Machine-learning estimates, not calculations

ML-r2SCAN+rVV10 gives Fm-3m Co2MnSn(111) on P-3m1 HfSe2(0001) (remark: this method failed a lab check: work of separation) an interfacial work of separation of 1.3 J/m².

ML-r2SCAN+rVV10 predicts that orthorhombic Rb2P3(111) on top of cubic ZnGa2O4(100) has an interfacial work of separation of 1.1 J/m².

ML-r2SCAN+rVV10 gives P63/mmc Re(10-10) on Fm-3m CsF(100) (remark: this method failed a lab check: work of separation) an interfacial work of separation of 0.5 J/m².

ML-r2SCAN+rVV10 predicts that cubic NbC(100) on top of tetragonal AgInSe2(101) (remark: this method failed a lab check: work of separation) has an interfacial work of separation of 1 J/m².

ML-r2SCAN+rVV10 predicts that trigonal Ta2C(10-10) on top of rhombohedral RbHoS2(10-11) (remark: this method failed a lab check: work of separation) has an interfacial work of separation of 1.9 J/m².

ML-r2SCAN+rVV10 gives loellingite FeAs2(010) on top of tetragonal MgSiAs2(100) an interfacial work of separation of 1.3 J/m².

ML-r2SCAN+rVV10 predicts that hexagonal Na3P(0001) on top of rhombohedral Ge4As2Te7(0001) has an interfacial work of separation of 0.5 J/m².

ML-r2SCAN+rVV10 predicts that Im-3m W(100) on I-4 ZnIn2Se4(100) (remark: this method failed a lab check: work of separation) has an interfacial work of separation of 2.2 J/m².

ML-r2SCAN+rVV10 predicts that cubic CoGa(110) on top of orthorhombic TlAgTe(100) (remark: this method failed a lab check: work of separation) has an interfacial work of separation of 1.1 J/m².

ML-r2SCAN+rVV10 predicts that tetragonal Mo3B2(100) on top of tetragonal TaO2(110) has an interfacial work of separation of 2.7 J/m².

ML-r2SCAN+rVV10 predicts that Y(0001) bonded to RuSi(110) (caesium chloride type) (remark: this method has passed no lab check, and failed one on pairs that react) has an interfacial work of separation of 3.1 J/m².

ML-r2SCAN+rVV10 predicts that cubic LaPt2(111) on top of bcc Ta(110) has an interfacial work of separation of 3.4 J/m².